{"compound": "ScBi", "space_group": "P-6m2", "system": "(20-21) surface", "method": "ML-r2SCAN", "specific surface energy [J/m²]": 0.72}
{"compound": "orthorhombic Al4ZnHg3As4Se4", "space_group": "P2221", "system": "(201) surface", "method": "ML-r2SCAN", "specific surface energy [J/m²]": 0.50}
{"compound": "cubic TaGaCaBaO6", "space_group": "F-43m", "system": "(100) surface", "method": "ML-r2SCAN", "specific surface energy [J/m²]": 1.19}
{"compound": "orthorhombic CuNi5Ge2", "space_group": "Pbam", "system": "(041) surface", "method": "ML-r2SCAN", "specific surface energy [J/m²]": 1.65}
{"compound": "Cd3Ti2O7", "space_group": "Cmc21", "system": "(100) surface", "method": "ML-r2SCAN", "specific surface energy [J/m²]": 0.99}
{"compound": "monoclinic AgTeSe4", "space_group": "P21/m", "system": "(100) surface", "method": "ML-r2SCAN", "specific surface energy [J/m²]": 0.13}
{"compound": "cubic SrBa4B3N6", "space_group": "Im-3m", "system": "(110) surface", "method": "ML-r2SCAN", "specific surface energy [J/m²]": 0.52}
{"compound": "orthorhombic ZnCaSiO4", "space_group": "Cmcm", "system": "(001) surface", "method": "ML-r2SCAN", "specific surface energy [J/m²]": 1.02}
{"compound": "olivine lithium magnesium phosphate", "system": "(031) surface", "method": "ML-r2SCAN", "specific surface energy [J/m²]": 1.03}
{"compound": "CsSrLa2O4", "space_group": "Pnma", "system": "(011) surface", "method": "ML-r²SCAN+rVV10", "specific surface energy [J/m²]": 0.52}
{"compound": "TbCaAl2", "space_group": "Pnma", "system": "(100) surface", "method": "ML-r2SCAN", "specific surface energy [J/m²]": 0.99}
{"compound": "NaInO2", "space_group": "R-3m", "system": "(0001) surface", "method": "ML-r2SCAN", "specific surface energy [J/m²]": 1.05}